Crystal & Symmetry & Theory & Shear modulus G [GPa] \\
\hline
Cr2IrPt & Cmcm & ML-r2SCAN & 117 \\
NbW8 & P-3m1 & ML-r2SCAN & 148 \\
Hf₄CoZn₃ & P4/mmm, no. 123 & ML-r2SCAN & 58 \\
HgDyS & P3m1, no. 156 & ML-r²SCAN+rVV10 & 20.2 \\
RuZn₈Ge₇As₁₂P₄ & P1, no. 1 & ML-r2SCAN & 44.9 \\
BaCo₂Zn & R3̄m, no. 166 & ML-r2SCAN & 25.7 \\
MgMo₂O₄ & Fd3̄m, no. 227 & ML-r2SCAN & 44.0 \\
CuInSiS₄ & P2, no. 3 & ML-r²SCAN+rVV10 & 23.9 \\